Learned estimates of DFT results for materials that may not exist

BaMg2Cu2 (I4/mmm) by ML-r²SCAN -> resistivity ρ at 300 K 20 μΩ·cm
Y12Ti2GaN15 (#123) by ML-r²SCAN -> resistivity ρ at 300 K 55 μΩ·cm
MgTi4N2S (#187) by ML-PBEsol -> resistivity ρ at 300 K 42 μΩ·cm
Fe4Co3Re2Ni (#115) by ML-r²SCAN -> resistivity ρ at 300 K 32 μΩ·cm